Neural-network predictions for real and hypothetical materials (not simulated directly):

Compound	Space group	Functional	Remark	Result
ZnMn6O7	R3	ML-r²SCAN+U	-	effective hole mass 3.8 mₑ
PbHfO₃/KTaO₃, coherently strained to (001)-oriented SrHf₀.₅Ti₀.₅O₃	-	an ML model of a dielectric-dependent hybrid + spin-orbit coupling	this method failed a lab check	ΔE_c (KTaO₃ relative to PbHfO₃) -0.41 eV
In₀.₃₁₂₅Al₀.₃₁₂₅Ga₀.₃₇₅As/Zn₀.₃₁₂₅Mg₀.₆₈₇₅Se, coherently strained to (001)-oriented InP	-	ML-HSE06 + spin-orbit coupling	this method failed a lab check	ΔE_v (In₀.₃₁₂₅Al₀.₃₁₂₅Ga₀.₃₇₅As relative to Zn₀.₃₁₂₅Mg₀.₆₈₇₅Se) 1.42 eV
PtZn contact to InGaAs₂(001)	-	ML-r²SCAN	-	energy per unit interface area 0.89 J m-2